Neural-network predictions for real and hypothetical materials (not first-principles results):

According to ML-HSE06, Sr2Ni4Sc3Sb in #115 has an estimated bandgap energy of 0.00 eV.